AgIr2Te4 [Fd-3m]; ML-r2SCAN; imaginary part of the interband dielectric function at 0.5 eV 26.1
Zr6In6Pd6RhAu [I4mm]; ML-r2SCAN; imaginary part of the interband dielectric function at 0.5 eV 41.7
Ti3Cu4In [P4/mmm]; ML-r2SCAN; imaginary part of the interband dielectric function at 0.5 eV 51
ScTa2Pt9 [P4/mmm]; ML-r2SCAN; imaginary part of the interband dielectric function at 0.5 eV 23.4
PrPd2As2 [I4/mmm]; ML-r2SCAN; imaginary part of the interband dielectric function at 0.5 eV 28.7
Ca6MnMg2 [P-62m]; ML-r2SCAN; imaginary part of the interband dielectric function at 0.5 eV 79
Nb18Al2CrO3 [P4/mmm]; ML-r2SCAN; imaginary part of the interband dielectric function at 0.5 eV 109
ScIrAl3 [Pm-3m]; ML-r2SCAN; imaginary part of the interband dielectric function at 0.5 eV 42.8
PdPt2Ga3 [Pmc21]; ML-r2SCAN; imaginary part of the interband dielectric function at 0.5 eV 46
PuIn3Au2Se8 [Cc]; ML-r2SCAN+rVV10; imaginary part of the interband dielectric function at 0.5 eV 5.6
Hf4Fe3Al [R3m]; ML-r2SCAN; imaginary part of the interband dielectric function at 0.5 eV 54
Hf7Mn16Ag7Ir2 [Fm-3m]; ML-r2SCAN; imaginary part of the interband dielectric function at 0.5 eV 68
BaCa2La4Y [P4/mmm]; ML-r2SCAN; imaginary part of the interband dielectric function at 0.5 eV 68
TiCo2Rh [P4/mmm]; ML-r2SCAN; imaginary part of the interband dielectric function at 0.5 eV 30.9
LaFe6Co3Sn2Pd2 [P4/nmm]; ML-r2SCAN; imaginary part of the interband dielectric function at 0.5 eV 69
HoZrAl4InNi9 [Pm]; ML-r2SCAN; imaginary part of the interband dielectric function at 0.5 eV 80